Estimates, from a fitted model

Columns: ML-estimated band gap [eV]; ML-estimated Debye temperature [K]; ML-estimated high-frequency relative permittivity
MgY1.8Sm0.2Se4: 2.5, 232, 5.6
Cs0.99K0.01Pb2Br5: 3.6, 111, 4.4
BaAg2SiSe3S: 1.9, 186, 6.1
Co2BP3O12: 3.5, 542, 3.1
Bi1.8Fe0.2Sn2O7: 2.9, 386, 5.0
I-4 BeAl2Se4: 3.9, 321, 5.5
AuMgSe3: 1.3, 198, 10
LiTaSe2O7: 4.4, 331, 3.9
R-3c Cs2.99K0.01Ho2Br9: 5.2, 131, 3.1
F-43m Cd0.82Mg0.18Te: 1.8, 160, 6.8
Bi0.46As1.54Se2.74S0.26: 1.3, 182, 14
MgMnGe2O7: 2.6, 541, 3.8
K4Cu9(SbTe3)4: 0.9, 157, 10
Na0.92Li0.08AlO2: 6.2, 576, 2.4
Pr2KTe5Ag3: 1.2, 170, 9
P2_1/c KSnBiSe4: 1.2, 154, 8
Fd-3m Cd2S2O7: 5.1, 326, 2.9
B0.16La1.84CoS2O2: 1.8, 321, 5.8
Bi2Te2.9S0.1: 0.19, 160, 34
SbCl3O: 3.1, 172, 3.3
KAsP2S7: 2.7, 204, 4.9
TlZn2InSe4: 1.9, 188, 6.8
SbIO: 2.3, 157, 6.6
Ge0.3Si0.7O2: 7.3, 497, 2.5